formula & symmetry & theory & mean acoustic wave velocity [km s⁻¹] \\
\hline
orthorhombic PtGa & No. 68 & ML-r²SCAN & 2.28 \\
rhombohedral Ba$_4$RhAu$_2$ & No. 160 & ML-r²SCAN & 1.26 \\
orthorhombic CePrAg$_4$ & No. 74 & ML-r²SCAN & 1.72 \\
cubic sodium hexafluoroarsenate & No. 206 & ML-r²SCAN & 2.01 \\
orthorhombic ScTi$_2$GeC & No. 63 & ML-r²SCAN & 4.86 \\
monoclinic ZrTi$_2$Te$_4$ & No. 12 & ML-r²SCAN & 2.64 \\
tetragonal Sc$_3$RuZn$_2$ & No. 123 & ML-r²SCAN & 3.45 \\
Cu2NiIn & Fm-3m & ML-r²SCAN & 2.10 \\